Machine-learning estimates for real and hypothetical materials:

We ran ML-DFT-HSE06 on BaLa2PtS5 (space group I4/mcm) and found that its electronic contribution to the polarizability is 34.7 Å³ per formula unit.

When Zn2InGaO5 (space group P63/mmc) is calculated with ML-DFT-r2SCAN, the electronic contribution to the polarizability is 13.0 Å³ per formula unit.

We ran ML-DFT-HSE06 on Ca2CuGe2O7 (space group P-421m) and found that its electronic contribution to the polarizability is 16.2 Å³ per formula unit.

We ran ML-r2SCAN and r2SCAN+rVV10 on germanium diarsenide (GeAs2) (space group Pbam) and found that its electronic contribution to the polarizability is 14.9 Å³ per formula unit.

We ran ML-DFT-HSE06 on BaAlInAs2 (space group F-43m) and found that its electronic contribution to the polarizability is 26.2 Å³ per formula unit.

When Cu3TaTeSe2S (space group Cm) is calculated with ML-DFT-HSE06, the electronic contribution to the polarizability is 28.0 Å³ per formula unit.

When PbMoF5 (space group C2/c) is calculated with ML-r2SCAN+U and HSE06, the electronic contribution to the polarizability is 10.2 Å³ per formula unit.

When CaCu2O3(O2) (space group Pmmn) is calculated with ML-DFT-HSE06, the electronic contribution to the polarizability is 14.0 Å³ per formula unit.

When CaSi2O5 (space group Pbam) is calculated with ML-DFT-HSE06, the electronic contribution to the polarizability is 7.6 Å³ per formula unit.

We ran ML-r2SCAN+U and HSE06 on U2O(AsO4)2 (space group C2) and found that its electronic contribution to the polarizability is 22.5 Å³ per formula unit.

We ran ML-DFT-r2SCAN on BaCaDyAg2P7 (space group P-3m1) and found that its electronic contribution to the polarizability is 49.8 Å³ per formula unit.

When TlSrSCl (space group R3m) is calculated with ML-r2SCAN and r2SCAN+rVV10, the electronic contribution to the polarizability is 15.0 Å³ per formula unit.

When Cs2PtSb2 (space group Cmcm) is calculated with ML-DFT-HSE06, the electronic contribution to the polarizability is 32.6 Å³ per formula unit.

We ran ML-DFT-HSE06 on ScO2H (space group R-3m) and found that its electronic contribution to the polarizability is 4.08 Å³ per formula unit.

When BaInAlO4 (space group P-4m2) is calculated with ML-DFT-r2SCAN, the electronic contribution to the polarizability is 11.1 Å³ per formula unit.

When CaSc2O2S2 (space group P2/m) is calculated with ML-DFT-HSE06, the electronic contribution to the polarizability is 16.0 Å³ per formula unit.